Estimates from a network trained on simulations for materials that may not exist (not first-principles results).

crystal	method	remark	density [g/cm³]
Si$_{17.7}$Nb$_{12.8}$Y$_{7.1}$O$_{31.2}$N$_{31.2}$ glass	ML-r²SCAN+rVV10	a learned potential made the glass	4.3
Ga-Ca-B-P-O glass (cation ratio Ga:Ca:B:P = 69:14:12:5)	ML-r²SCAN+rVV10	a learned potential made the glass	4.3
ITZO glass (Zn:In:Sn = 56:23:21)	ML-r²SCAN+rVV10	a learned potential made the glass	6.2
In-Ga-W-O glass (cation ratio In:Ga:W = 54:32:14)	ML-r²SCAN+rVV10	a learned potential made the glass	6.5
amorphous As30Te70	ML-r²SCAN+rVV10	a learned potential made the glass	5.5
amorphous Hf89Ge6Nb5 oxide	ML-r²SCAN+rVV10	a learned potential made the glass	9.0
La-Hf-Ta-Al-O glass (cation ratio La:Hf:Ta:Al = 39:26:23:12)	ML-r²SCAN+rVV10	a learned potential made the glass	7.2
(Ti$_{0.66}$Si$_{0.34}$)O$_{2}$ glass	ML-r²SCAN+rVV10	a learned potential made the glass	3.2